ML estimates

ML-r2SCAN meta-GGA run on Ca2PaN3 (Cmcm), (111) surface finished: valence band maximum below the vacuum level = 3.04 eV
ML-r²SCAN+rVV10 run on BAs (P63mc), (21-30) surface finished: valence band maximum below the vacuum level = 5.07 eV
ML-r²SCAN+rVV10 run on Cs₂HfO₃(100) surface (#63) finished: valence band maximum below the vacuum level = 3.40 eV
ML-r²SCAN+rVV10 run on KCdSbTe₃(110) surface (#11) finished: valence band maximum below the vacuum level = 4.36 eV
ML-r²SCAN+rVV10 run on SrSc2O4 (Pbcn), (001) surface finished: valence band maximum below the vacuum level = 5.66 eV
ML-r²SCAN+rVV10 run on RbCd₄As₃(001) surface (#123) finished: valence band maximum below the vacuum level = 2.22 eV
ML-r²SCAN+rVV10 run on InAl₂Sb₃(110) surface (#36) finished: valence band maximum below the vacuum level = 5.04 eV
ML-r2SCAN meta-GGA run on Y₂GeMoO₈(112) surface (#82) finished: valence band maximum below the vacuum level = 6.94 eV
ML-r2SCAN meta-GGA run on Zn₅In₂Te₈(112) surface (#119) finished: valence band maximum below the vacuum level = 5.41 eV
ML-r2SCAN meta-GGA run on NaTb2Sc2AsO9 (Cmce), (100) surface (remark: 4f levels left out) finished: valence band maximum below the vacuum level = 5.83 eV
ML-r2SCAN meta-GGA run on CaLa₂Te₄(130) surface (#63) finished: valence band maximum below the vacuum level = 4.94 eV
ML-r2SCAN meta-GGA run on Hg₂Ti₃O₈(0001) surface (#166) finished: valence band maximum below the vacuum level = 6.25 eV